At the ML-r2SCAN+rVV10 level, PdRh$_2$Te$_6$ (No. 162) shows an incompressibility of 64 GPa.
According to ML-HSE06, the (001) facet of Li$_2$CuP$_2$O$_7$ (lithium copper pyrophosphate) (No. 15) (from the bulk band edges) has an ionization energy of 8.35 eV.